Surrogate-model predictions

{"formula": "film of cubic BaNbO3(110) on cubic Fe(110)", "xc": "surrogate r2SCAN+rVV10", "separation work [J/m²]": 2.05}
{"formula": "film of cubic YN(100) on orthorhombic BaH2(011)", "xc": "surrogate r2SCAN+rVV10", "separation work [J/m²]": 0.74}